At the ML-r2SCAN+rVV10 level, a-Ge12Si16Sb37Te35 (remark: a learned potential made the glass) shows a modulus of elasticity in tension of 28 GPa.
According to ML-r2SCAN+rVV10, amorphous Ge20Ag4P76 (remark: a learned potential made the glass) has a modulus of elasticity in tension of 51 GPa.
At the ML-r2SCAN+rVV10 level, amorphous Ag8Te53Se39 (remark: a learned potential made the glass) shows a modulus of elasticity in tension of 21 GPa.
According to ML-DFT-r2SCAN, a-Co30P29Se41 (remark: a learned potential made the glass; the modulus is about 15% above a fully relaxed glass's) has a modulus of elasticity in tension of 52 GPa.
According to ML-r2SCAN+rVV10, amorphous 72SiO2·17.7In2O3·4.3P2O5·6.1GeO2 (remark: a learned potential made the glass) has a modulus of elasticity in tension of 68 GPa.
At the ML-r2SCAN+rVV10 level, amorphous Ge19Sb16Te51Se14 (remark: a learned potential made the glass) shows a modulus of elasticity in tension of 20 GPa.
According to ML-r2SCAN+rVV10, amorphous Si81Al19 oxynitride with 90% N (remark: a learned potential made the glass) has a modulus of elasticity in tension of 242 GPa.
At the ML-r2SCAN+rVV10 level, a-In32Ge31Te37 (remark: a learned potential made the glass) shows a modulus of elasticity in tension of 36 GPa.
According to ML-r2SCAN+rVV10, a-Sb71H29 (mass density 2.238 g cm⁻³) (remark: a learned potential made the glass) has a modulus of elasticity in tension of 46 GPa.
According to ML-r2SCAN+rVV10, amorphous Si77Zn15Bi8 oxide (remark: a learned potential made the glass) has a modulus of elasticity in tension of 59 GPa.
According to ML-r2SCAN+rVV10, amorphous La41Nb34Co25 oxide (remark: a learned potential made the glass) has a modulus of elasticity in tension of 80 GPa.
According to ML-r2SCAN+rVV10, amorphous 58.3TiO2·19Sc2O3·22.6HfO2 (remark: a learned potential made the glass) has a modulus of elasticity in tension of 134 GPa.